# Surrogate-model predictions for real and hypothetical materials (not calculations)

We ran ML-r2SCAN on the Li-Mg-Sn compound LiMgSn in F-43m, No. 216 and found that its room-temperature resistivity is 14.4 μΩ·cm.
When the Sr-Ni-Sn compound SrNiSn4 in Cmcm, No. 63 is calculated with ML-PBEsol + SOC, the room-temperature resistivity is 28.2 μΩ·cm.
When Ti3PO2 in P4322, No. 95 is calculated with ML-r2SCAN, the room-temperature resistivity is 109 μΩ·cm.
We ran ML-r2SCAN on Sc3HfAs4 (scandium hafnium arsenide) in Pm-3m, No. 221 and found that its room-temperature resistivity is 17.7 μΩ·cm.
We ran ML-PBEsol on La4Ce12In4Se9S3 in Pm-3m, No. 221 and found that its room-temperature resistivity is 53 μΩ·cm.
When the Y-Hf-Ir compound Y3HfIr4 in P21, No. 4 is calculated with ML-PBEsol, the room-temperature resistivity is 20.9 μΩ·cm.
When Y3Zn7B6Os6Pd in P4/mmm, No. 123 is calculated with ML-PBEsol, the room-temperature resistivity is 43.0 μΩ·cm.
We ran ML-PBEsol on HoNbB4 (holmium niobium boride) in Pbam, No. 55 and found that its room-temperature resistivity is 25.5 μΩ·cm.
When the Mg-Ti-Pd-Ag compound Mg2TiPd2Ag in P4/mmm, No. 123 is calculated with ML-r2SCAN, the room-temperature resistivity is 15.3 μΩ·cm.
We ran ML-PBEsol + SOC on GaS2 (gallium sulfide) in P-3m1, No. 164 and found that its room-temperature resistivity is 47 μΩ·cm.
When Y2FeZn in P4/mmm is calculated with ML-r2SCAN, the room-temperature resistivity is 40.4 μΩ·cm.
We ran ML-r2SCAN on Y7Sc2As4S5 in Immm and found that its room-temperature resistivity is 23.2 μΩ·cm.
We ran ML-r2SCAN on HoZn2Ge (holmium zinc germanide) in Fm-3m, No. 225 and found that its room-temperature resistivity is 20.7 μΩ·cm.
When Sn2Te (tin telluride) in Cmcm, No. 63 is calculated with ML-PBEsol + SOC, the room-temperature resistivity is 33.0 μΩ·cm.
We ran ML-PBEsol + SOC on Ti2SnC (titanium tin carbide) in P63/mmc, No. 194 and found that its room-temperature resistivity is 14.3 μΩ·cm.
We ran ML-PBEsol + SOC on ZrMg3 in P-6m2 and found that its room-temperature resistivity is 29.9 μΩ·cm.